Learned estimates of DFT results (not simulated directly)

Crystal; Space group; Functional; Result
Y3ThFe8; #160; ML-r2SCAN; shear modulus 40 GPa
LaMg2Ga6; #191; ML-r2SCAN; plasma frequency 5.5 eV